Estimates, from a fitted model

Columns: ML-estimated atomic volume [Å³]; ML-estimated θ_D [K]; ML-estimated thermal conductivity [W/(m K)]; ML-estimated formation enthalpy [eV/atom]
TlZrPCl4, 28.2, 150, 0.72, -1.49
AgCoP2O7, 11.54, 430, 2.26, -1.96
Pr2Ba3F2O5, 18.74, 300, 1.34, -3.55
Co2RuGa, 12.30, 380, 44.6, -0.21
NiCaSiH, 15.12, 430, 22.6, -0.57
Bi2CaTe4, 33.3, 170, 1.04, -0.60
CaF3, 12.78, 370, 2.83, -3.22
AlH3Br2O8, 11.98, 340, 1.67, -0.82